Surrogate-model predictions (not first-principles results).

With ML-HSE06 + spin-orbit coupling, we obtain for the junction between Hg₀.₅Mg₀.₅Te and Hg₀.₆₂₅Cd₀.₃₇₅Te, coherently strained to (001)-oriented CdTe (remark: this method failed a lab check) a hole barrier from the first layer into the second of -0.36 eV.

Calculations on the Pd(111)/SrVO₃(110) (cubic perovskite structure) interface with ML-r²SCAN+rVV10 (remark: this method failed a lab check) yield a work of separation of 1.25 J/m².

Calculations on Ca2SiS4 (Pnma) with ML-r²SCAN+rVV10 (remark: without LO-TO splitting) yield a highest zone-center phonon frequency of 545 cm⁻¹.

With ML-r²SCAN with HSE06 band edges, we obtain for a Nb₄N₅/CdS(0001) Schottky contact (remark: this method failed a lab check) an electron barrier of 0.09 eV.

With ML-r²SCAN, we obtain for orthorhombic FrH₄P (Cmcm) (at 300 K) an isotopically pure lattice thermal conductivity of 1.12 W/(m K).

Calculations on Cr3Ga on Si(001), with segregated Er with ML-r²SCAN with HSE06 band edges (remark: this method failed a lab check; 4f levels left out) yield an electron barrier of 0.31 eV.

Calculations on the TiAl(101)/Li₂O(110) (antifluorite structure) interface with ML-r²SCAN+rVV10 with HSE06 band edges yield an electron barrier of 2.71 eV.

With ML-r²SCAN and r²SCAN+rVV10, we obtain for Zn2SnSe4 (I-4) an electronic permittivity of 7.39.